Surrogate-model predictions

[ML-estimated r2SCAN+rVV10] Pm-3m ScPd3(110) on Pm-3m YPt3(100): separation work = 4.22 J m-2
[ML-estimated r2SCAN+rVV10] film of Y(0001) on NiSi(111) (MnP type) (remark: this method has passed no lab check, and failed one on pairs that react): ideal work of separation (W_sep) = 3.42 J m-2
[ML-estimated r2SCAN+rVV10] I4/m Hf5Te4(100) on P63/mmc AuSn(0001): separation work = 1.63 J m-2
[ML-estimated r2SCAN+rVV10] Ag2SiS3(001) (P21/c)/CdO(100) (Fm-3m): separation work = 0.55 J m-2
[ML-estimated r2SCAN+rVV10] Na(110) (Im-3m)/NaTmS2(0001) (R-3m) (remark: this method failed a lab check: work of separation): separation work = 0.64 J m-2
[ML-estimated r2SCAN+rVV10] Cu(111) (Fm-3m)/MoO2(001) (P42/mnm): separation work = 1.65 J m-2
[ML-estimated r2SCAN+rVV10] Ti(0001) on WB(110) (α-MoB structure) (remark: this method has passed no lab check, and failed one on pairs that react): ideal work of separation (W_sep) = 5.14 J m-2
[ML-estimated r2SCAN+rVV10] Pr(0001) (P63/mmc)/Ga2O3(0001) (R-3c) (remark: this method failed a lab check: work of separation): separation work = 2.59 J m-2
[ML-estimated r2SCAN+rVV10] Co(111) (Fm-3m)/La2O3(01-11) (P-3m1) (remark: this method failed a lab check: work of separation): separation work = 1.33 J m-2
[ML-estimated r2SCAN+rVV10] I4/mmm In(110) on Pm-3m Ti3AlC(100): separation work = 2.05 J m-2
[ML-estimated r2SCAN+rVV10] NbP(001) (I41md)/Zn3Mo2O9(001) (P21/m) (remark: this method failed a lab check: work of separation): separation work = 2.53 J m-2
[ML-estimated r2SCAN+rVV10] CoSi(110) (P213)/RbH(110) (Fm-3m) (remark: this method failed a lab check: work of separation): separation work = 1.01 J m-2
[ML-estimated r2SCAN+rVV10] Ti5Si3(10-10) (P63/mcm)/RbO(011) (Immm) (remark: this method failed a lab check: work of separation): separation work = 0.54 J m-2
[ML-estimated r2SCAN+rVV10] MgO2H2(0001) (P-3m1)/SnO(001) (P4/nmm): separation work = 0.18 J m-2
[ML-estimated r2SCAN+rVV10] film of Sr(001) on CoSi(110) (FeSi type) (remark: this method has passed no lab check, and failed one on pairs that react): ideal work of separation (W_sep) = 1.94 J m-2
[ML-estimated r2SCAN+rVV10] NiGe(001) (Pnma)/Pt(110) (Fm-3m): separation work = 3.95 J m-2
[ML-estimated r2SCAN+rVV10] Mo(110) (Im-3m)/Cu(111) (Fm-3m): separation work = 4.15 J m-2
[ML-estimated r2SCAN+rVV10] Cu2HgSiTe4(001) (I-42m)/InP(100) (F-43m): separation work = 1.36 J m-2
[ML-estimated r2SCAN+rVV10] Ta(100) (Im-3m)/Sr2Ge(010) (Pnma) (remark: this method failed a lab check: work of separation): separation work = 2.01 J m-2
[ML-estimated r2SCAN+rVV10] PtIn2(110) (Fm-3m)/BaBiO3(010) (C2/m) (remark: this method failed a lab check: work of separation): separation work = 1.68 J m-2
[ML-estimated r2SCAN+rVV10] LaRh2(110) (Fd-3m)/TaB2(0001) (P6/mmm): separation work = 4.58 J m-2
[ML-estimated r2SCAN+rVV10] Mg(10-11) (P63/mmc)/CuAl2(101) (I4/mcm): separation work = 1.8 J m-2
[ML-estimated r2SCAN+rVV10] Imm2 Cu2GeTe3(010) on P6/mmm AlB2(10-11): separation work = 0.9 J m-2
[ML-estimated r2SCAN+rVV10] TiPtSn(100) (F-43m)/KMgF3(100) (Pm-3m): separation work = 0.44 J m-2
[ML-estimated r2SCAN+rVV10] Pd2Si(0001) (P-62m)/MoTe2(0001) (P63/mmc) (remark: this method failed a lab check: work of separation): separation work = 0.94 J m-2
[ML-estimated r2SCAN+rVV10] CaCd2Sb2(0001) (P-3m1)/SiO2(10-10) (P3221): separation work = 1.19 J m-2
[ML-estimated r2SCAN+rVV10] Cd(0001) (P63/mmc)/CoB(210) (Pnma): separation work = 1.85 J m-2
[ML-estimated r2SCAN+rVV10] Pnma LaScO3(001) on F-43m GaN(110): separation work = 2.41 J m-2
[ML-estimated r2SCAN+rVV10] Nb5Si3(110) (I4/mcm)/AgCoO2(0001) (P63/mmc) (remark: this method failed a lab check: work of separation): separation work = 2.97 J m-2
[ML-estimated r2SCAN+rVV10] HoMg(110) (Pm-3m)/HfIr3(100) (Pm-3m): separation work = 4.49 J m-2
[ML-estimated r2SCAN+rVV10] Ag(111) (Fm-3m)/YPd3(110) (Pm-3m): separation work = 2.54 J m-2
[ML-estimated r2SCAN+rVV10] Ca3WO6(001) (P21/c)/AlNbO4(001) (C2/m): separation work = 1.33 J m-2